Predictions of a model fitted to DFT (not simulated directly).

Calculations on a single Ni ↔ Nb site swap in NbNi₄Ir in #216 (charge: 0) with ML-r2SCAN yield an energy to exchange two nearby atoms of 1.4 eV.
Calculations on amorphous Sb48Nb47Al5 oxide with ML-r2SCAN (remark: a learned potential made the glass) yield a predicted gap with tail states of 2.9 eV.
With ML-r²SCAN+rVV10, we obtain for Pt₃Sn(111) on top of VN(001) (remark: this method failed a lab check) a work of separation of 1.8 J/m².
Calculations on Ag₂SrGeTe₃Se in #8 with ML-r²SCAN+rVV10 yield a hole mass of 0.4 m_e.